Output of a DFT surrogate for possibly hypothetical materials (not calculations)

| formula | space group | method | result |
|---|---|---|---|
| RbCu₂Br₃ | Cmcm, no. 63 | ML-r²SCAN+rVV10 | elastic modulus 22.6 GPa |
| Ca₈AgIn₂ | C2/m, no. 12 | ML-r2SCAN | ε2^inter(2 eV) 11.4 |
| Sr₂IrPt₃Sn₄ | P-4m2, no. 115 | ML-r2SCAN | resistivity × MFP along the best axis 12.8 ×10⁻¹⁶ Ω m² |
| LiMgSb | Pnma | ML-r²SCAN and r²SCAN+rVV10 | electronic polarizability αe 12.4 Å³ per formula unit |